However they are worded, all statements below give machine-learned estimates of the named method's results, not calculations or measurements. Some random noise has been added.

Note on W(110) bonded to Fe2P-type Pd2Si(0001) with 6.9e14 Al atoms per square centimetre in between (remark: this method has passed no lab check, and failed one on pairs that react): separation energy per unit area (after relaxation, impurity kept on the side that minimizes the energy) with surrogate r2SCAN+rVV10 is 4.2 J/m².
Checked the surrogate r2SCAN work of separation (relaxed, with the impurity staying on whichever surface gives the lower energy) for an overlayer of W(110) on TiSi-ended Ti5Si3(10-11) (Mn5Si3 structure) with a sheet density of 4.9e14 Al atoms per cm² at the buried interface (remark: not checked against measurements) and got 3.30 J/m2.
Estimated work of separation for the Fe(110)-on-O-ended PdCoO2(0001) (delafossite structure) interface carrying a sheet density of 7.3e14 O atoms per cm² (remark: not checked against measurements) (surrogate r2SCAN): 1.2 J/m2.
Result for an overlayer of W(110) on rhombohedral perovskite-type LaAlO3(11-20) with Cl at a coverage of 2/3 ML at the buried interface (remark: this method failed a lab check: a work of adhesion's change between two substrates), surrogate r2SCAN+rVV10 level, work of separation: 0.4 J/m2.
For the relaxed work of separation of a film of Sn(100) on Ta-ended TaB2(0001) (aluminium diboride structure) with 2.0 atoms of H per square nanometre at the interface (remark: this method has passed no lab check, and failed one on pairs that react), surrogate r2SCAN+rVV10 yields about 3.01 J/m2.
For the work of adhesion (energy per area to part the interface into relaxed surfaces, leaving the impurity where the energy is lower) of Al(111) on B-ended aluminium diboride-type HfB2(0001) with C at a coverage of 1/3 ML between them (remark: this method has passed no lab check, and failed one on pairs that react), surrogate r2SCAN+rVV10 yields 3.0 J/m2.
The table lists the surrogate r2SCAN separation energy per unit area (after relaxation, impurity kept on the side that minimizes the energy) for the Sb(0001)/ruthenium diboride-type RuB2(110) stack with a sheet density of 6.8e14 Cl atoms per cm² between the layers (remark: not checked against measurements) as 0.05 J/m2.
We consider a layer of Al(111) on a substrate of TaSi2(11-21) (C40 structure) with 5.2 C atoms per square nanometre sandwiched between them (remark: not checked against measurements), for which the surrogate r2SCAN relaxed work of separation is 1.9 J/m².
Here the work of separation (relaxed separated slabs minus the joined interface, per unit area, with the impurity on its preferred side) for Au(111)/B-type pentoxide-type Nb2O5(111) with 12.9 atoms of Cl per square nanometre between film and substrate (remark: this method failed a lab check: a work of adhesion's change between two substrates) is given by surrogate r2SCAN+rVV10 as 0.6 J/m2.
Turning to Cd(0001) on Al-ended Ti2AlN(0001) (211 MAX structure) with 7.5e14 atoms/cm² of F where the two meet (remark: not checked against measurements), the surrogate r2SCAN relaxed separation work amounts to about 0.8 J/m2.
The surrogate r2SCAN+rVV10 value of the work of separation (relaxed separated slabs minus the joined interface, per unit area, with the impurity on its preferred side) for the NiAl(110)/CuAl2-type Ni2B(112) interface after the addition of an amount of H equivalent to 1/2 ML (remark: this method has passed no lab check, and failed one on pairs that react) is about 2.24 J/m².
